Neural-network predictions for materials that may not exist:

According to ML-r2SCAN+U, RbCrNpBr6 (Pbam) has an estimated VBM–CBM gap of 1.39 eV. At the ML-r2SCANh level, Fr6Zn11Te7S7 (P-1) shows an ε(0) of 10.0.